Machine-learning estimates, not calculations

Q: What does ML-predicted r2SCAN+rVV10 give for MgAg(111) with a Ti<sub>2</sub>AlC(0001) overlayer?
A: The work of separation is 2.91 J/m².

Q: What does ML-predicted r2SCAN+rVV10 give for PtAs<sub>2</sub>(100) with a MgGeP<sub>2</sub>(001) overlayer?
A: The work of separation is 1.67 J/m².

Q: What does ML-predicted r2SCAN+rVV10 give for ZnSiN<sub>2</sub>(010) with a CaWO<sub>4</sub>(001) overlayer?
A: The work of separation is 2.28 J/m².

Q: What does ML-predicted r2SCAN+rVV10 give for LuS(100) with a LaZn<sub>5</sub>(10-10) overlayer?
A: The work of separation is 1.39 J/m².

Task: estimate the ML-predicted r2SCAN+rVV10 result for Fd-3m Si(111) on Fm-3m Li3Sb(100).
Answer: work of separation 1.85 J/m²

Q: What does ML-predicted r2SCAN+rVV10 give for MoN(11-20) with a TiGa<sub>3</sub>(101) overlayer?
A: The work of separation is 3.24 J/m².

Task: estimate the ML-predicted r2SCAN+rVV10 result for LaSn<sub>3</sub>(111) with a ZrTe(11-20) overlayer.
Answer: work of separation 1.19 J/m²

Q: What does ML-predicted r2SCAN+rVV10 give for IrGe(101) with a LuIr<sub>2</sub>(111) overlayer?
A: The work of separation is 3.69 J/m².

Q: What does ML-predicted r2SCAN+rVV10 give for SrO(100) with a monoclinic BiVO<sub>4</sub>(110) overlayer?
A: The work of separation is 0.62 J/m².

Task: estimate the ML-predicted r2SCAN+rVV10 result for MnF<sub>2</sub>(100) with a Ru<sub>2</sub>Si(001) overlayer (remark: this method failed a lab check: work of separation).
Answer: work of separation 0.84 J/m²

Q: What does ML-predicted r2SCAN+rVV10 give for Pm-3m PrHg(100) on I4/mmm OsAl2(001) (remark: this method failed a lab check: work of separation)?
A: The work of separation is 2.41 J/m².

Q: What does ML-predicted r2SCAN+rVV10 give for Fd-3m LuRh2(100) on Cmcm ScGe(111)?
A: The work of separation is 3.19 J/m².

Task: estimate the ML-predicted r2SCAN+rVV10 result for Ag<sub>3</sub>PS<sub>4</sub>(010) with a Cu<sub>2</sub>CdSiS<sub>4</sub>(010) overlayer.
Answer: work of separation 0.71 J/m²

Task: estimate the ML-predicted r2SCAN+rVV10 result for Ni<sub>2</sub>Si(100) with a LiTl(110) overlayer.
Answer: work of separation 2.11 J/m²

Q: What does ML-predicted r2SCAN+rVV10 give for I4mm Pb2ZrTiO6(100) [perovskite (110)] on P21/c XeF4(10-2)?
A: The work of separation is 2.18 J/m².

Q: What does ML-predicted r2SCAN+rVV10 give for Zr<sub>3</sub>Al<sub>3</sub>C<sub>5</sub>(0001) with a TaN(10-11) (P-6m2) overlayer?
A: The work of separation is 2.99 J/m².

Q: What does ML-predicted r2SCAN+rVV10 give for cubic ZrO<sub>2</sub>(110) with a ZnSnF<sub>6</sub>(01-12) overlayer?
A: The work of separation is 0.87 J/m².

Task: estimate the ML-predicted r2SCAN+rVV10 result for SrSnO<sub>3</sub>(010) with a BaMoO<sub>3</sub>(100) overlayer (remark: this method failed a lab check: work of separation).
Answer: work of separation 2.99 J/m²

Task: estimate the ML-predicted r2SCAN+rVV10 result for InSb(110) with a BaAgSb(10-10) overlayer.
Answer: work of separation 0.76 J/m²

Task: estimate the ML-predicted r2SCAN+rVV10 result for CaO(100) with a SnTe(100) overlayer.
Answer: work of separation 0.43 J/m²

Task: estimate the ML-predicted r2SCAN+rVV10 result for CaF<sub>2</sub>(111) with a Nd<sub>2</sub>O<sub>3</sub>(01-11) overlayer.
Answer: work of separation 0.99 J/m²

Q: What does ML-predicted r2SCAN+rVV10 give for KLaO<sub>2</sub>(0001) with a ScGe(010) overlayer (remark: this method failed a lab check: work of separation)?
A: The work of separation is 0.29 J/m².

Task: estimate the ML-predicted r2SCAN+rVV10 result for AcOCl(001) with a hexagonal MoTe<sub>2</sub>(0001) overlayer.
Answer: work of separation 0.23 J/m²

Task: estimate the ML-predicted r2SCAN+rVV10 result for Pnma PtGe(001) on P-3m1 Zr5Te6(10-10).
Answer: work of separation 1.2 J/m²